Estimated by a model fitted to DFT

## Fm-3m Pb(110) on Fm-3m NaI(110)
ML-r²SCAN+rVV10 results
remark: this method failed a lab check: work of separation
work of separation: 0.27 J/m²

## CaTi2O4(010)/NbAs(101)
ML-r²SCAN+rVV10 results
work of separation: 2.22 J/m²